formula, theory, remark, valence band offset ΔE_v (positive if lower in the second layer) [eV]
"lanthanum indate–PbZr0.75Sn0.25O3 heterointerface, pseudomorphic on PbTiO3(001)", an ML model of a dielectric-dependent hybrid + SOC, this method failed a lab check, -0.5
β-AlIn0.25Ga0.75O3/β-AlGaO3 on β-Ga2O3(−201), an ML model of a dielectric-dependent hybrid + SOC, this method failed a lab check, 0.1